Machine-learning estimates, not calculations

According to surrogate r2SCAN+rVV10, the Ni3S2(01-12) (R32)/BiTi8O7(010) (Cmmm) interface has a work of separation per unit area of 2 J m-2.